Output of a DFT surrogate for known or invented materials:

According to ML-DFT-HSE06, Ga<sub>8</sub>MnZr<sub>8</sub>Bi<sub>7</sub> [F-43m] has a predicted bandgap energy of 0.00 eV.